Estimates, from a fitted model

# ML-estimated band gap [eV]; ML-estimated bulk modulus [gigapascals]; ML-estimated hardness [gigapascals]; ML-estimated high-frequency dielectric constant
CsCaAlF6: 10.71 45.2 2.75 1.98
Cu3NbS3.69Se0.31: 2.50 44.2 3.45 5.7
AlSb2: 0.63 50.1 2.78 17.5
CrV0.5As0.5O4: 2.64 92 10.0 4.25
Ba4Ge3S8.25Se0.75Cl2: 2.74 33.4 1.98 4.40
Al0.05Ga0.95Mo4S8: 0.63 105 6.9 10.4
Ge0.1Sn0.94Se0.9S0.06: 0.87 34.3 0.87 15.6
CuIn0.86Al0.14Se2: 1.15 57 2.35 7.8